Rough figures, taken from calculations and perturbed at random.

The approximate HSE06 data give the (0/3+) CTL above the VBM for the germanium–nitrogen complex (Ge_In–N_O) in cubic In2O3 as 1.7 eV.
In the approximate r²SCAN with HSE06 band edges description of YPt2 on GaP(001) (remark: this method failed its lab check), the Schottky barrier to the valence band is about 1.3 eV.
With approximate r²SCAN, the migration barrier along [0 1 0] for boron diffusing interstitially in orthorhombic YF3 (triply positive) is 0.81 eV.
The value we adopt for the approximate HSE06 (3-/-) CTL above the VBM of the yttrium–nitrogen complex (Y_Al–N_i) in wurtzite AlN (No. 186) is 5.0 eV.
Applied to the 2D heterostructure PbI2/BiClTe (remark: this method failed a lab check: barrier for holes), approximate r²SCAN+rVV10 with HSE06 band edges gives the VBO (BiClTe − PbI2) as about 1.38 eV.
With the approximate r²SCAN (Ansatz, on a learned potential's structure, mesh ang: 32) functional, the mean segregation energy ΔE_seg per point defect for the Ir Σ5(210) grain boundary with substitutional Cl at the tight site works out to about -1.43 eV.
The entry for Sb replacing P at the interface between In0.5Al0.5P and the In0.5Ga0.5P(001) substrate (0.78×10¹⁴ cm⁻²) records the approximate r²SCAN interface segregation energy with respect to a bulk-like site in In0.5Al0.5P as about -0.18 eV.
The approximate r²SCAN data give the ideal work of separation with unrelaxed surfaces for a-Al2O3 covered by crystalline NbWC2, interfacial oxygen 7 nm⁻² (remark: a learned potential made the glass) as about 1.69 J m-2.
The approximate dielectric-dependent hybrid with spin–orbit coupling result for the VBO (SrHfO3 − SrZrO3) of the junction between SrHfO3 and SrZrO3 (substrate: SrZrO3(001)) is 0.2 eV.
If you need the VBO (PtTe2 − antimonene) for the 2D heterostructure antimonene/PtTe2 (remark: this method failed a lab check: barrier for holes), approximate r²SCAN+rVV10 with HSE06 band edges gives about 0.13 eV.
Density functional theory with approximate r²SCAN with HSE06 band edges puts the Schottky barrier to the conduction band for a film of Ag on GaAs (110) (remark: this method failed a lab check: a barrier's change between two contacts on one III–V crystal; this method failed a lab check: a barrier's change between two nitrides or other such compounds on Si or Ge) at about 0.5 eV.
Here the mean segregation energy ΔE_seg per point defect for a (11-23) grain boundary in Ru with S in hole 3 is given by approximate r²SCAN as -2.6 eV.
For the junction between Cd0.125Mg0.875S and ZnSe (substrate: GaAs(110)), approximate HSE06 with spin–orbit coupling gives the VBO (Cd0.125Mg0.875S − ZnSe) as -1.44 eV.
In the case of wide model 9 of the a-Ti0.50Si0.50/Si interface with In_Si in plane 4 (site 8, 4 Si in the first shell), the n-SBH change from approximate r²SCAN (VASP, relaxed) is about 0.3 eV.
Density functional theory with approximate HSE06 puts the metastable (-/0) CTL below the CBM for a missing oxygen atom in hexagonal La2O3 (No. 164) (remark: a level of v_O(-1) may be missing) at about 0.59 eV.
In approximate PBE0, the (-/+) CTL above the VBM associated with the carbon–hydrogen complex (C_O–H_i) in monoclinic Ga2O3 is about 3.25 eV.
